KTaxNb1−xO3 (x = 0.25)/LaGaO3, (001) orientation, at the in-plane lattice constant of CaHfO3
functional: an ML model of a dielectric-dependent hybrid + SOC
remark: this method failed a lab check
CBM of the second layer relative to the first layer: 2.43 eV

chromic oxide (Cr2O3) (Ia-3), O self-interstitial
functional: ML-DD-RSH-CAM
remark: further charges may be stable
(0/+) CTL above the VBM: 1.43 eV

Y3Si on an a-Al2O3 substrate
functional: ML-DFT-r2SCAN
remark: a learned potential made the glass
work per unit area to separate the interface without relaxation: 3.62 J/m^2

amorphous Ta38Sc37Hf25 oxide
functional: ML-r2SCAN+rVV10
remark: a learned potential made the glass
energy of formation ΔEf: -3.47 eV/atom

LaGa2 on diamond(001)
functional: ML-DFT-r2SCAN
specific interface energy γi: 4.08 J/m^2

MgBe2F6 (magnesium beryllium fluoride) (Pna21)
functional: ML-DFT-HSE06
formation enthalpy: -3.51 eV/atom

tetragonal AgInSe2 (103) on an orthorhombic SrHfO3 (010) substrate
functional: ML-r2SCAN+rVV10
remark: this method failed a lab check
interfacial work of separation: 0.87 J/m^2

cubic TiRu (111) deposited on cubic Ca3BiN (110), lattice match 2
functional: ML-r2SCAN+rVV10 with HSE06 band edges
remark: this method failed a lab check
electron Schottky barrier: 0.43 eV

SrGeO3/AgTaO3, (001) orientation, at the in-plane lattice constant of Ba0.5Pb0.5TiO3
functional: an ML model of a dielectric-dependent hybrid + SOC
remark: this method failed a lab check
VBM of the first layer relative to the second layer: -0.32 eV

ScInSe3 (Cmc21), In on Se's site, in the growth that favours it most
functional: ML-r2SCAN+rVV10 with HSE06 band edges
remark: further charges may be stable
formation energy with the Fermi level at midgap: 2.38 eV

SrHfxTi1−xO3 (x = 0.75)/YLuO3, (001) orientation, at the in-plane lattice constant of PrScO3
functional: an ML model of a dielectric-dependent hybrid + SOC
remark: this method failed a lab check
VBM of the first layer relative to the second layer: -0.72 eV

Al8Te3 (P2/c)
functional: ML-HSE06+D3
formation enthalpy: -0.05 eV/atom

Nb5S8 (niobium sulfide) (C2/m)
functional: ML-r2SCAN+rVV10
shear modulus μ: 47.4 GPa

cubic Ir (110) deposited on cubic CaF2 (110)
functional: ML-r2SCAN+rVV10 with HSE06 band edges
remark: this method failed a lab check
electron Schottky barrier: 3.70 eV

intermetallic CaLa14Sc (P4/mmm)
functional: ML-DFT-r2SCAN
formation enthalpy: 0.06 eV/atom

Rb3UNp2S6 (rubidium uranium neptunium sulfide) (C2/m), (110) surface plane
functional: ML-r2SCAN+rVV10
VBM depth below vacuum: 2.28 eV

Si16H22N8NiO10 (P-1)
functional: ML-DFT-HSE06
estimated VBM–CBM gap: 4.37 eV

Sr11Ge4N6 (P4/nbm)
functional: ML-DFT-r2SCAN
estimated VBM–CBM gap: 0.00 eV

β-Al1.25In0.5Ga0.25O3/β-AlInxGa1−xO3 (x = 0.5), (001) orientation, at the in-plane lattice constant of β-Al0.75Ga1.25O3
functional: an ML model of a dielectric-dependent hybrid + SOC
remark: this method failed a lab check
CBM of the second layer relative to the first layer: -0.33 eV

Ba5Fe3W2O15 (barium iron tungsten oxide) (P-1)
functional: ML-r2SCAN+U
remark: without LO-TO splitting
highest phonon wavenumber at q = 0 (without LO–TO splitting): 811 cm^-1

intermetallic FeCo7 (Fmmm)
functional: ML-DFT-r2SCAN
ħω_p: 7.09 eV

BaEuAlRuO6 (F-43m), (110) surface plane
functional: ML-DFT-r2SCAN
γ_surf: 1.36 J/m^2

monoclinic Pt3Si (11-1) deposited on cubic ScNiSb (110)
functional: ML-r2SCAN+rVV10 with HSE06 band edges
remark: this method failed a lab check
electron Schottky barrier: 0.23 eV

R-3 CaSnO3(0001) on Cmce LaOS(110)
functional: ML-r2SCAN+rVV10
remark: this method failed a lab check
interfacial work of separation: 1.11 J/m^2